Crystal	Symmetry	Functional	Remark	Result
BL NbTe<sub>4</sub>Br	-	ML-r2SCAN+rVV10	this method failed a lab check	work of separation 0.293 J/m²
TaClOF<sub>2</sub>	P2<sub>1</sub>/m	ML-HSE06 hybrid DFT	-	predicted band gap 4.94 eV